Estimates, from a fitted model

# ML-estimated fundamental band gap [eV]
Eu2Co0.3Zn0.7Ge2S6O 2.42
Rb2Ga2Se7 2.10
NiO0.98F0.02 3.86
Sr6Al4B14O33 5.62
AgCdAlTe3 1.83
Bi3Sb0.95Ta0.05O7 2.87
Ba4Zr2ZnTe5S4 1.08
Cs0.99K0.01GeAl3O7 6.07
Lu(YS2)3 2.39
K4BiIn3Se7 1.90
LaBiGa2O6 3.03
Tm2SnTe3 0.56
Cs3Zr2Ag3S7 2.64
Cs2Hg3SiO6 3.18
RuP0.57Ge0.43 0.57
NaAg7S4 1.03
Lu0.5Tb0.5PO4 8.10
Rb3B6ClO10 6.84
Zn0.03Cr0.97Br3 1.60
Ba2Ti2Ag4PdSe9 1.11
AgH8Si3S3N5 3.94
BaLi2Cl4 [Pnma] 8.08
Li0.3Cs0.7Cr5O8 2.41
Cd0.97Zn0.03Te [Fm-3m] 1.31
O0.7B0.3 5.15
PrRhSe0.18O2.82 1.38
BaScCuS2.3O0.7 2.27
IrAsS4 [C2/m] 1.44
Ge0.9Pb0.1Bi2Te4 0.20
Cs4PbF6 5.56
B0.02Ga0.98As 1.40
GaH6C2SeBr3 3.18